Machine-learning estimates for real and hypothetical materials (not first-principles results):

ML-DFT (r2SCAN) run on calcium bismuth tantalum oxide Ca2BiTaO6 (R3), at 300 K finished: lattice thermal conductivity κ_pure of isotopically pure material = 2.81 W m⁻¹ K⁻¹